ML-r²SCAN predicts that Pd15Cd12Al2As2 (P2/m) has a cohesive energy of 3.34 eV/atom.
ML-r²SCAN gives monoclinic Sr₂Cu₂Co₃ (C2/m) a cohesive energy of 3.52 eV/atom.